Estimates, from a fitted model

# ML-estimated highest Γ-point phonon frequency [cm⁻¹]; ML-estimated Debye temperature [K]
CuNa5H5ClON3 = 2740 327
Ti0.95Ta0.05 = 252 355
Tb0.99Cr0.01N = 297 454
Cs2TeC2 = 1468 128
V3CoO = 515 454
Rh0.94Ca0.06Ge2 = 293 356
Zr2NiS4 = 364 343
Sc4In3BiO12 = 695 469